Output of a DFT surrogate for materials that may not exist (not calculations):

Calculations on Mg interstitial migration in Mg6O8Pd (Fm-3m) (ion charge: 2, path: the easiest) with ML-r2SCAN on a learned potential's paths yield a migration energy of 2.60 eV.